| crystal | symmetry | system | theory | site-exchange energy for two neighboring atoms [eV] |
|---|---|---|---|---|
| La2TiO5 | Pnma | La and Ti on each other's sites, charge: 0 | ML-r²SCAN | 3.14 |
| BaDyMn2O5 | P4/mmm | Mn and Dy on each other's sites, charge: 0 | ML-r²SCAN+U | 2.39 |